Machine-learning estimates, not calculations

At the surrogate r²SCAN+rVV10 level, orthorhombic SrZnO₂(001) on top of orthorhombic RuP₂(010) shows a work of separation of 1.54 J/m².

According to surrogate r²SCAN+rVV10, Cmcm ScSi(111) on P-3m1 SrMg2Sb2(0001) (remark: this method failed a lab check: work of separation) has a work of separation of 1.08 J/m².

According to surrogate r²SCAN+rVV10, cubic YPt₃(100) on top of orthorhombic Ru₄Si₃(001) has a work of separation of 3.95 J/m².

According to surrogate r²SCAN+rVV10, P21/c TaON(100) on I4/mmm CaO2(001) has a work of separation of 0.98 J/m².

At the surrogate r²SCAN+rVV10 level, the V-terminated V₃Si(111) (A15 structure)–CuAu(101) interface (remark: this method has passed no lab check, and failed one on pairs that react) shows a work of separation of 3.49 J/m².

At the surrogate r²SCAN+rVV10 level, rhombohedral Sb₂Te₃(0001) on top of hexagonal Sr₃GaN₃(0001) shows a work of separation of 0.58 J/m².

According to surrogate r²SCAN+rVV10, hexagonal close-packed Lu(0001) on top of A15 W(100) has a work of separation of 4.26 J/m².

At the surrogate r²SCAN+rVV10 level, I4/mmm Pt2Si(101) on F-43m AlAs(111)B (remark: this method failed a lab check: work of separation) shows a work of separation of 2.28 J/m².

According to surrogate r²SCAN+rVV10, I4/mmm TiGa3(112) on Fm-3m LaMg3(110) has a work of separation of 2.09 J/m².

At the surrogate r²SCAN+rVV10 level, cubic HgF₂(111) on top of orthorhombic YCuS₂(001) shows a work of separation of 0.49 J/m².

According to surrogate r²SCAN+rVV10, Fd-3m LuIr2(110) on P4/mmm TlAlF4(001) (remark: this method failed a lab check: work of separation) has a work of separation of 0.78 J/m².

At the surrogate r²SCAN+rVV10 level, cubic YZn(110) on top of tetragonal InGaSb₂(112) [zincblende (110)] (remark: this method failed a lab check: work of separation) shows a work of separation of 1.75 J/m².

According to surrogate r²SCAN+rVV10, hexagonal Zn(101̄0) on top of body-centered cubic Ra(100) has a work of separation of 1.05 J/m².

At the surrogate r²SCAN+rVV10 level, cubic TiW(100) [bcc (100)] on top of rhombohedral LaCuO₂(011̄2) (remark: this method failed a lab check: work of separation) shows a work of separation of 2.14 J/m².

According to surrogate r²SCAN+rVV10, Cc Cu2GeS3(010) on R-3m CaCN2(01-12) has a work of separation of 0.96 J/m².

According to surrogate r²SCAN+rVV10, tetragonal Cu₂S(101) on top of tetragonal Sr₃Ti₂O₇(001) has a work of separation of 0.76 J/m².

At the surrogate r²SCAN+rVV10 level, Fm-3m CoSi2(110) on Cmc21 Gd3GaO6(110) (remark: this method failed a lab check: work of separation) shows a work of separation of 1.17 J/m².

According to surrogate r²SCAN+rVV10, orthorhombic Y₄C₅(110) on top of rutile-type RuO₂(110) has a work of separation of 2.97 J/m².

At the surrogate r²SCAN+rVV10 level, Fm-3m NbN(100) on Pm-3m MgAu(100) shows a work of separation of 2.54 J/m².

According to surrogate r²SCAN+rVV10, P-421m BaTe3(101) on P4mm BaTiO3(210) has a work of separation of 0.96 J/m².

According to surrogate r²SCAN+rVV10, cubic YPd₃(111) on top of cubic TaN(100) has a work of separation of 2.34 J/m².

According to surrogate r²SCAN+rVV10, Fm-3m ScS(100) on Cmcm ZrSi2(010) has a work of separation of 2.98 J/m².

According to surrogate r²SCAN+rVV10, α-Co₂Si(001) on top of MgCu2-type YPt₂(111) has a work of separation of 3.41 J/m².

According to surrogate r²SCAN+rVV10, R-3m Sb2Te2Se(0001) on R-3m CsICl2(01-12) has a work of separation of 0.16 J/m².